Calculated results with some random noise added

monoclinic HfO2 [P21/c], extra, interstitial N atom beside Sn at a Hf site / approximate HSE06 / transition level above valence band (+3/+2): 1.2 eV
theta-Al2O3, N in place of one O atom paired with a H_i interstitial / approximate HSE06 / +2/0 charge-state transition energy above the VBM: 0.88 eV
HfZrO4 [Pc], H interstitial paired with the Hf monovacancy at nearest-neighbour distance, an ordered alloy / approximate HSE06 (remark: the host may rearrange around v_Hf–H_i(+2); a lower state of v_Hf–H_i(+2) may be missing; the host may rearrange around v_Hf–H_i(+1)) / E(+2/+1) − E_VBM: 0.91 eV
monoclinic ZrO2 [P21/c], complex of calcium replacing a zirconium atom and titanium on the zirconium site / approximate HSE06 / (-2/-3) level measured from the valence band maximum: 4.49 eV